A fitted model's guesses for real and hypothetical materials:

* monoclinic BiTiO3Br (space group #12): ML-r²SCAN+rVV10 G 31.4 GPa
* trigonal Li3Ca15Ag2 (space group #164): ML-r²SCAN intraband plasma frequency 2.91 eV
* amorphous Y0.8La0.2O1.5 gate dielectric on 4H-SiC: ML-r²SCAN with hybrid band edges (remark: a learned potential made the glass; this method failed a lab check) conduction-band offset (insulator minus the semiconductor) -0.10 eV
* YGa6/4H-SiC(0001) Schottky contact: ML-r²SCAN interfacial energy 1.49 J m-2
* MgZn3O4 (space group Cm), N on O's site: ML-HSE06 (remark: further charges may be stable) (0/-) charge transition level above the VBM 1.63 eV
* monolayer ZrS2 on ZrC(100): ML-r²SCAN+rVV10 unrelaxed W_sep 0.90 J m-2
* rhombohedral AuOF (space group #148), point defect S_O: ML-r²SCAN with HSE06 band edges (remark: further charges may be stable) (0/-) charge transition level above the VBM 3.42 eV
* cubic Li2InZn(110) slab (space group #216): ML-r²SCAN E_vac − E_F 3.98 eV